1. NiSe [R3m]: ML-r2SCAN interband imaginary permittivity ε″ at 3 eV 7.69
2. ScGeGa2Sn [P-3, No. 147]: ML-r2SCAN interband imaginary permittivity ε″ at 3 eV 19.2
3. Hf9RhBi2 [P4/mmm, No. 123]: ML-r2SCAN interband imaginary permittivity ε″ at 3 eV 15.1
4. TaFeRhIr [P-6m2, No. 187]: ML-r2SCAN interband imaginary permittivity ε″ at 3 eV 28.5
5. Ca3Sc5Fe3Ge2Mo2Ir6 [P4/mmm, No. 123]: ML-r2SCAN interband imaginary permittivity ε″ at 3 eV 15.7
6. Ti2WCo [P4/mmm]: ML-r2SCAN interband imaginary permittivity ε″ at 3 eV 21.2
7. ZrPtPdZn [F-43m, No. 216]: ML-r2SCAN interband imaginary permittivity ε″ at 3 eV 12.1
8. Mn2MoNi [P4/mmm, No. 123]: ML-r2SCAN interband imaginary permittivity ε″ at 3 eV 23.4
9. Yb3Rh3Sn8 [Immm]: ML-r2SCAN interband imaginary permittivity ε″ at 3 eV 15.5
10. ScZnGa6Pd4 [I4/m]: ML-r2SCAN interband imaginary permittivity ε″ at 3 eV 14.0
11. Zr6In3Sb4Se8 [I-4m2]: ML-r²SCAN+rVV10 interband imaginary permittivity ε″ at 3 eV 14.5
12. La4Y4Rh2Au3 [C2/m, No. 12]: ML-r2SCAN interband imaginary permittivity ε″ at 3 eV 9.9
13. BaCo2Si2 [I4/mmm, No. 139]: ML-r2SCAN interband imaginary permittivity ε″ at 3 eV 9.3
14. Sc4HfLa5 [P4/mmm, No. 123]: ML-r2SCAN interband imaginary permittivity ε″ at 3 eV 10.5
15. Ti7Pd9WAu9 [P-31m, No. 162]: ML-r2SCAN interband imaginary permittivity ε″ at 3 eV 18.7
16. ordered YNi2In0.5Ga1.5 [Ama2, No. 40]: ML-r2SCAN interband imaginary permittivity ε″ at 3 eV 9.9